A fitted model's guesses for real and hypothetical materials (not simulated directly).

Formula	Space group	System	Theory	Phonon thermal diffusivity D_ph [mm²/s]
Ba₂MnGe₂O₇	P4̄2₁m	at 300 K	ML-r2SCAN+U	0.90
PbGe3O8	Immm	at 300 K	ML-DFT (r2SCAN)	5.0
ZnBe2S3	Fdd2	at 300 K	ML-r2SCAN+rVV10	9.6
Sr₂InRh₃O₈	R3m	at 300 K	ML-DFT (r2SCAN)	1.23
HgIn2Te4	P212121	at 300 K	ML-r2SCAN+rVV10	0.75
LaBO₃	C2/c	at 300 K	ML-DFT (r2SCAN)	2.31
Bi₂OSe₂	Cmc2₁	at 300 K	ML-r2SCAN+rVV10	0.65
AlSb3O6	P21	at 300 K	ML-r2SCAN+rVV10	0.85